These calculated values have been blurred a little, so none is exact

{"compound": "zinc-blende ZnSe", "space_group": "F-43m", "system": "first-neighbour pair formed by one In atom in place of a host Zn atom and an interstitial H atom", "method": "approximate HSE06", "pair binding energy for a Fermi level at mid-gap [eV]": 0.28}
{"compound": "orthorhombic Si2N2O", "system": "vacancy of N next to interstitial H", "method": "approximate HSE06", "remark": "v_N–H_i(0) can rearrange into a lower defect; v_N–H_i can rearrange into a lower defect; v_N(0) can rearrange into a lower defect; v_N can rearrange into a lower defect", "neutral-state association energy [eV]": 3.63}
{"compound": "MgO", "space_group": "Fm-3m", "system": "V_Mg-H_i pair", "method": "approximate HSE06", "complex binding energy with E_F at the conduction band's bottom [eV]": -0.42}
{"compound": "diamond-cubic Ge", "system": "nearest-neighbor pair of an extra, interstitial O atom and a Ge vacancy", "method": "approximate HSE06", "binding energy associated with v_Ge(-2) + O_i(0) → v_Ge–O_i(-2) [eV]": 0.89}
{"compound": "monoclinic ZrO2", "space_group": "P21/c", "system": "vacancy on the Zr sublattice and Hf on the Zr sublattice on neighbouring sites", "method": "approximate HSE06", "remark": "Hf_Zr–v_Zr can rearrange into a lower defect; v_Zr can rearrange into a lower defect", "defect-pair binding energy for Hf_Zr(0) + v_Zr(-4) → Hf_Zr–v_Zr(-4) [eV]": 0.22}
{"compound": "wurtzite GaN", "system": "C occupying one N site in the first coordination shell of a single Sc atom replacing Ga", "method": "approximate HSE06", "binding energy (positive if they attract) (C_N(0) + Sc_Ga(0) → C_N–Sc_Ga(0)) [eV]": -0.02}
{"compound": "zinc-blende GaAs", "space_group": "F-43m", "system": "H atom at an interstitial site beside Se replacing an As atom", "method": "approximate HSE06", "binding energy (attraction positive) for Se_As(+1) + H_i(+1) → Se_As–H_i(+2) [eV]": -0.56}
{"compound": "ferroelectric orthorhombic HfO2", "system": "1NN complex of an extra O atom between lattice sites with the Ti_Hf substitutional defect", "method": "approximate HSE06", "fixed-charge binding energy for Ti_Hf(-1) + O_i(-2) → Ti_Hf–O_i(-3) [eV]": -0.04}